Estimates from a network trained on simulations (not simulated directly):

Calculations on Pd₅ZnSe (space group P4/mmm, No. 123) with ML-r2SCAN yield a plasma energy ħω_p of 2.87 eV. With ML-r2SCAN, we obtain for Mg₂PtAl₃ (space group P6₃/mmc, No. 194) a plasma energy ħω_p of 4.80 eV. With ML-r2SCAN, we obtain for Zn₉Ni₂Ir₂Os₂Ru (space group Fm-3m, No. 225) a plasma energy ħω_p of 4.17 eV. Calculations on Zn₅Ge₂ (space group C2/c, No. 15) with ML-r2SCAN yield a plasma energy ħω_p of 5.70 eV. With ML-r2SCAN, we obtain for V2Ni9Sn (space group P4/mmm) a plasma energy ħω_p of 2.25 eV. Calculations on Li₂NiGe₃Rh₆ (space group P4/mmm, No. 123) with ML-r2SCAN yield a plasma energy ħω_p of 3.58 eV. Calculations on CaCu₃Zn₂ (space group P6/mmm, No. 191) with ML-r2SCAN yield an unscreened plasma frequency ω_p from the r²SCAN functional of 6.66 eV. Calculations on SrZn9Ge4 (space group I4/mcm) with ML-r2SCAN yield an unscreened plasma frequency ω_p from the r²SCAN functional of 3.56 eV. Calculations on Ba₂₁Ca₁₀Ge₄₀Pd₂ (space group P2/m, No. 10) with ML-r2SCAN yield a plasma energy ħω_p of 1.32 eV. With ML-r2SCAN, we obtain for LaMgAg₂Zr₄ (space group R-3m, No. 166) a plasma energy ħω_p of 2.75 eV. Calculations on KYAu₄ (space group P6/mmm, No. 191) with ML-r2SCAN yield a plasma energy ħω_p of 4.73 eV. Calculations on CaLaFe₂O₆ (space group P2₁/m, No. 11) with ML-r²SCAN+U yield a plasma energy ħω_p of 2.02 eV. With ML-r2SCAN, we obtain for Rh₂PtSn₄ (space group R-3m, No. 166) a plasma energy ħω_p of 5.75 eV. With ML-r2SCAN, we obtain for Zr₃Ga₉Ag₄PdSe₆ (space group Pm, No. 6) a plasma energy ħω_p of 2.59 eV. Calculations on SnPd₇ (space group Fm-3m, No. 225) with ML-r2SCAN yield a plasma energy ħω_p of 4.34 eV. With ML-r2SCAN, we obtain for Ca2MgPt2In3 (space group Cm) a plasma energy ħω_p of 4.33 eV. With ML-r²SCAN, from the Fermi surface, we obtain for Nb₂Fe₄ZnSn (space group R-3m, No. 166) an average plasma frequency of 2.38 eV. Calculations on Ca₃ZnIn₇Cu₁₂ (space group C2/m, No. 12) with ML-r2SCAN yield a plasma energy ħω_p of 4.77 eV. With ML-r2SCAN, we obtain for YMn₂Se₄ (space group P31m, No. 157) a plasma energy ħω_p of 1.35 eV. Calculations on Tm₄Ni₁₃C₄ (space group Pc, No. 7) with ML-r²SCAN, from the Fermi surface yield an average plasma frequency of 1.73 eV. Calculations on CeMgTi2Ge2Pd11 (space group R-3m) with ML-r2SCAN yield a plasma energy ħω_p of 2.72 eV. With ML-r2SCAN, we obtain for Mn₅As (space group Cmmm, No. 65) a plasma energy ħω_p of 3.46 eV. With ML-r²SCAN, from the Fermi surface, we obtain for LaGa₃Ge₃ (space group R-3, No. 148) an average plasma frequency of 1.58 eV. With ML-r2SCAN, we obtain for Mg9Ga2Au (space group Pmn21) a plasma energy ħω_p of 4.77 eV.